- CaSnGeO₅ [#15]: ML-r2SCANh static dielectric constant 13.8
- CaYON [#123]: ML-r2SCAN meta-GGA static dielectric constant 50.3
- Al₂SnS [#122]: ML-r2SCAN meta-GGA static dielectric constant 14.1
- ScLaO₃ [#11]: ML-r2SCAN meta-GGA static dielectric constant 17.1
- La2S3 [R-3m]: ML-r2SCAN+rVV10 and HSE06 static dielectric constant 16.1
- BaHfTiZn₃Cu₂O₁₀ [#2]: ML-r2SCAN and HSE06 static dielectric constant 19.6
- SrCu(SeO₃)₂ [#15]: ML-r2SCAN and HSE06 static dielectric constant 7.1
- Lu4In2Se9 [Cc]: ML-r2SCAN meta-GGA static dielectric constant 14.8
- CuIrSiS₄ [#74]: ML-r2SCAN meta-GGA static dielectric constant 12.5
- BiAs3O9 [Pbcn]: ML-r2SCAN meta-GGA static dielectric constant 17.9
- LiClO₄ [#62]: ML-HSE06 hybrid DFT static dielectric constant 6.9
- ordered Na₀.₅Li₀.₅ZnAs [#122]: ML-r2SCANh static dielectric constant 16.6
- Ba₃ZnNb₂S₉ [#164]: ML-r2SCANh static dielectric constant 84
- ordered Sn₀.₅Ge₀.₅Se [#26]: ML-r2SCAN+rVV10 static dielectric constant 27.3
- SnTa2O6 [C2/c]: ML-r2SCAN meta-GGA static dielectric constant 59.6
- K₂Ag₂SnS₄ [#13]: ML-r2SCAN and r2SCAN+rVV10 static dielectric constant 10.3
- Ba₂ZnO₂Br₂ [#12]: ML-HSEsol static dielectric constant 11.0
- PbFCl-type BaHBr: ML-r2SCAN and r2SCAN+rVV10 static dielectric constant 8.7
- Ca₂Zn₃CuBiF₁₄ [#2]: ML-r2SCAN+U+rVV10 and HSE06 static dielectric constant 11.6
- Fe₁₇InO₂₄ [#44]: ML-r2SCAN+U and PBEsol+U static dielectric constant 17.9
- Ba3Ta6Si4S26 [P-62m]: ML-r2SCAN meta-GGA static dielectric constant 16.2
- Al₅As₃S₃ [#8]: ML-HSEsol static dielectric constant 8.6
- Sr2BTaN4 [I-4]: ML-HSE06 hybrid DFT static dielectric constant 15.4
- Y₃AsO₆ [#36]: ML-r2SCAN meta-GGA static dielectric constant 13.9
- Fe₈Ti₃O₁₈ [#12]: ML-r2SCAN+U and r2SCAN+U+rVV10 static dielectric constant 26.6
- YCrTaO₆ [#163]: ML-r2SCAN+U and HSE06 static dielectric constant 34.7
- RbIn₃As₂Se₂ [#115]: ML-r2SCAN meta-GGA static dielectric constant 12.3
- In₂GaAl₂O₆N [#186]: ML-r2SCAN meta-GGA static dielectric constant 9.8
- In₅CuSn₂Se₆S₆ [#216]: ML-r2SCAN+rVV10 static dielectric constant 14.2
- Ag₂TiF₆ [#136]: ML-r2SCAN meta-GGA static dielectric constant 8.5
- dolerophanite (Cu₂O(SO₄)): ML-r2SCAN+U and HSE06 static dielectric constant 8.7
- Ba₈Ca₃InF₂₃ [#167]: ML-r2SCAN meta-GGA static dielectric constant 12.4